rhombohedral lutetium indium oxide (LuInO3) (R-3) | ML-r2SCAN0 | static permittivity: 12.3
melt-quenched amorphous Ge48Sb13Se24Te15 | ML-r2SCAN+rVV10 (remark: a learned potential made the glass) | Young's modulus: 35.1 GPa
trigonal Nd4O5Se (P-3m1) | ML-r²SCAN (remark: 4f levels left out) | estimated band gap: 2.62 eV
Lu2MgSe4 (Pnma), (210) surface | ML-r2SCAN+rVV10 | ionization potential: 6.01 eV